Compound; Functional; Remark; Electron barrier [eV]
PtZn/In2AsP(001) contact; ML-r²SCAN with HSE06 band edges; this method failed a lab check; 0.0
YCu5 on SiGe(001); ML-r²SCAN with HSE06 band edges; this method failed a lab check; 0.4
Sc3FeC4/4H-SiC(0001) contact; ML-r²SCAN with HSE06 band edges; this method failed a lab check; 1.3
VRh on α-Ga2O3(0001); ML-r²SCAN with HSE06 band edges; this method failed a lab check; 0.6
LaPd5/AlGaSb2(110) contact; ML-r²SCAN with HSE06 band edges; this method failed a lab check; 0.5
Nb/β-Ga2O3(010) contact; ML-r²SCAN with HSE06 band edges; this method failed a lab check; 0.2
Rh2P/AlGaAs2(110) contact; ML-r²SCAN with HSE06 band edges; this method failed a lab check; 0.8
ScB2/BeTe(110) contact; ML-r²SCAN with HSE06 band edges; this method failed a lab check; 1.5